This document contains no calculations or measurements, only machine-learned estimates of what each named method would give. Some random noise has been added.

The short answer is that the ML-predicted DFT (r2SCAN) segregation energy (dopant energy at the best interface site minus that inside the semiconductor) for ZrVSi on Ge (110) with sulfur on the Ge sublattice at the interface (remark: an idealized interface) is about -3.64 eV.
Question: For Li on Ge's site next to O on Ge's site in zinc-blende SiGe (F-43m, an ordered alloy), what is the binding energy Eb (neutral defects, energy released on pairing) in ML-predicted hybrid DFT (HSE06)? Answer: 2.4 eV.
The dopant segregation energy for the bismuth-on-Si substitution at the interface of Si (001) with an overlayer of ZrVSi (remark: an idealized interface), according to ML-predicted DFT (r2SCAN), is about -0.8 eV.
In ML-predicted hybrid DFT (HSE06), the pair binding energy (neutral pair from neutral constituents, positive means attraction) associated with the Sb-Sb pair (SbN–SbN) in alpha-gallium(III) nitride is 0.7 eV.
The short answer is that the ML-predicted hybrid DFT (HSE06) pairwise binding energy for MoTe2 monolayer containing substitutional zirconium on the Te site and substitutional scandium on the Te site as nearest neighbours (remark: all defects neutral) is 0.4 eV.
